ML-r2SCAN predicts that BeZrN2 (space group R-3m) has a vibrational free energy (298 K) of 63 meV/atom.